{"formula": "YSiB2O5N", "sg": "P-1", "xc": "ML-r2SCAN", "bulk modulus [GPa]": 180}